Estimated by a model fitted to DFT

With ML-predicted r2SCAN+rVV10, we obtain for the hexagonal C(0001)/monoclinic HfTe3(001) interface a work of separation W_sep of 0.3 J/m^2.
With ML-predicted r2SCAN+rVV10, we obtain for the hexagonal NbSe2(0001)/AlB2-type ThNi2(0001) interface a work of separation W_sep of 2.3 J/m^2.
Calculations on the rhombohedral AlF3(01-12)/cubic MgTe2(100) interface with ML-predicted r2SCAN+rVV10 yield a work of separation W_sep of 1 J/m^2.
With ML-predicted r2SCAN+rVV10, we obtain for the hexagonal Zr5Al3C(10-10)/tetragonal Sr2Nb5O9(001) interface a work of separation W_sep of 1.7 J/m^2.
Calculations on the cubic GaSb(110)/orthorhombic LaFeO3(100) interface with ML-predicted r2SCAN+rVV10 yield a work of separation W_sep of 0.8 J/m^2.
Calculations on the β-WP2(111)/CsCl-type TmTl(111) interface with ML-predicted r2SCAN+rVV10 yield a work of separation W_sep of 2.8 J/m^2.
With ML-predicted r2SCAN+rVV10, we obtain for P63mc AlN(0001)A on P42/nmc HfO2(101) a work of separation W_sep of 2.4 J/m^2.
Calculations on I4/mmm Pt2Si(101) on I-42d AgInS2(110) with ML-predicted r2SCAN+rVV10 (remark: this method failed a lab check: work of separation) yield a work of separation W_sep of 1.4 J/m^2.
With ML-predicted r2SCAN+rVV10, we obtain for the tetragonal Ba3In2O6(001)/orthorhombic SrHfO3(010) interface a work of separation W_sep of 2.7 J/m^2.
Calculations on the L12 NbRh3(100)/triclinic CaGe2O5(010) interface with ML-predicted r2SCAN+rVV10 (remark: this method failed a lab check: work of separation) yield a work of separation W_sep of 2.1 J/m^2.
With ML-predicted r2SCAN+rVV10, we obtain for Im-3m K(100) on P21/m HfTe3(001) a work of separation W_sep of 1 J/m^2.
Calculations on the cubic AlAs(100)/tetragonal AgAuF4(100) interface with ML-predicted r2SCAN+rVV10 yield a work of separation W_sep of 3.4 J/m^2.
Calculations on the tetragonal HfO2(100)/chalcopyrite CuInTe2(110) interface with ML-predicted r2SCAN+rVV10 yield a work of separation W_sep of 0.6 J/m^2.
Calculations on the RuAl(110)–WO3(010) interface with ML-predicted r2SCAN+rVV10 (remark: this method failed a lab check: a work of adhesion's change between two substrates) yield a work of separation W_sep of 1.2 J/m^2.
Calculations on the cubic Pd3Sn(100)/hexagonal Hf(0001) interface with ML-predicted r2SCAN+rVV10 yield a work of separation W_sep of 5.2 J/m^2.
With ML-predicted r2SCAN+rVV10, we obtain for the rhombohedral PdCoO2(01-12)/tetragonal Bi2O2Te(103) interface (remark: this method failed a lab check: work of separation) a work of separation W_sep of 1.1 J/m^2.
Calculations on the cubic SrTiO3(100)/monoclinic Pb2O3(10-1) interface with ML-predicted r2SCAN+rVV10 yield a work of separation W_sep of 1.1 J/m^2.
Calculations on the γ′-Cu3Al(021)/tetragonal SrAu2O4(110) interface with ML-predicted r2SCAN+rVV10 (remark: this method failed a lab check: work of separation) yield a work of separation W_sep of 3.6 J/m^2.
With ML-predicted r2SCAN+rVV10, we obtain for Fd-3m LaPt2(111) on P4/mmm FePt(101) a work of separation W_sep of 3.1 J/m^2.
Calculations on the hexagonal TaSi2(0001)/bcc V(100) interface with ML-predicted r2SCAN+rVV10 yield a work of separation W_sep of 4.6 J/m^2.
With ML-predicted r2SCAN+rVV10, we obtain for the tetragonal CuAl2(101)/hexagonal WB2(0001) interface a work of separation W_sep of 4.2 J/m^2.
Calculations on Fm-3m BaO(100) on P4/nmm CaHI(001) with ML-predicted r2SCAN+rVV10 yield a work of separation W_sep of 0.3 J/m^2.
Calculations on C2/m Nb6C5(11-1) on Fm-3m Al(111) with ML-predicted r2SCAN+rVV10 yield a work of separation W_sep of 3.1 J/m^2.
Calculations on Im-3m Na(100) on F-43m CuI(100) with ML-predicted r2SCAN+rVV10 (remark: this method failed a lab check: work of separation) yield a work of separation W_sep of 0.5 J/m^2.
Calculations on the hexagonal Tb(10-11)/TiSi2(001) (Cmcm) interface with ML-predicted r2SCAN+rVV10 yield a work of separation W_sep of 3.2 J/m^2.
Calculations on the B2 TiRe(110)/tetragonal MnO2(110) interface with ML-predicted r2SCAN+rVV10 (remark: this method failed a lab check: work of separation) yield a work of separation W_sep of 3.9 J/m^2.
With ML-predicted r2SCAN+rVV10, we obtain for the tetragonal Sn(110)/rhombohedral RbLuS2(10-14) interface (remark: this method failed a lab check: work of separation) a work of separation W_sep of 0.5 J/m^2.
Calculations on the monoclinic TaSb2(001)/tetragonal Ta5Si3(211) interface with ML-predicted r2SCAN+rVV10 yield a work of separation W_sep of 3.6 J/m^2.
With ML-predicted r2SCAN+rVV10, we obtain for the orthorhombic YGe3(010)/rhombohedral RbErS2(10-11) interface (remark: this method failed a lab check: work of separation) a work of separation W_sep of 1.1 J/m^2.
Calculations on the cubic PtAl(110)/tetragonal AlInAs2(100) [zincblende (110)] interface with ML-predicted r2SCAN+rVV10 (remark: this method failed a lab check: work of separation) yield a work of separation W_sep of 1.8 J/m^2.
With ML-predicted r2SCAN+rVV10, we obtain for the tetragonal MgAs4(100)/γ-Bi2MoO6(100) interface a work of separation W_sep of 0.7 J/m^2.
Calculations on Fm-3m Cu(110) on I41/a SrMoO4(001) with ML-predicted r2SCAN+rVV10 (remark: this method failed a lab check: work of separation) yield a work of separation W_sep of 0.8 J/m^2.